Neural-network predictions (not simulated directly).

Y2Cu2Se5 (Pbam) by ML-r²SCAN+U -> net spin moment 0.000 μB per atom
HfCr47C48 (P-62m) by ML-r2SCAN meta-GGA -> net spin moment 0.001 μB per atom
monoclinic HoCr₃O₆ (C2/m) by ML-r2SCAN meta-GGA (remark: 4f moments left out) -> net spin moment 0.000 μB per atom
monoclinic La₄GePTe₂ (C2/m) by ML-r2SCAN meta-GGA -> net spin moment 0.000 μB per atom